{"compound": "Ni2O5Sc2", "space_group": "No. 164", "method": "ML-r2SCAN+U shifted to the HSE06 gap", "optical birefringence at 589 nm": 0.038}
{"compound": "CaCdGe2S6", "space_group": "No. 15", "method": "ML-r2SCAN shifted to the HSE06 gap", "optical birefringence at 589 nm": 0.073}
{"compound": "Cl4K2Yb", "space_group": "No. 164", "method": "ML-r2SCAN+rVV10 shifted to the HSE06 gap", "optical birefringence at 589 nm": 0.026}
{"compound": "RbNbOBr2Cl2", "space_group": "C2", "method": "ML-r2SCAN+rVV10 shifted to the HSE06 gap", "optical birefringence at 589 nm": 0.28}